Estimates, from a fitted model

Columns: ML-estimated c-axis lattice constant [angstroms]; ML-estimated melting point [K]; ML-estimated Debye temperature θ_D [K]; ML-estimated thermal conductivity [W/(m K)]; ML-estimated formation enthalpy [eV/atom]
V2BS3O12 (No. 176) = 7.4 850 396 2.92 -1.84
V3NbIn2C2 (No. 156) = 13.8 1900 459 25.3 -0.39
Rh0.05Ir0.95Pb (No. 194) = 7.4 1400 192 15.9 0.07
Pr2O2.88S0.12 (No. 167) = 10.2 2300 362 2.49 -3.74
K3Ir2OF10 (No. 139) = 9.3 780 220 1.23 -2.18
CN2O2Sm2 (P-3m1) = 9.2 2000 300 5.01 -2.32
CrB4Ir0.7Ag0.3 (No. 140) = 8.3 1900 633 15.2 -0.27
SrHClO (No. 186) = 10.3 980 261 2.99 -2.37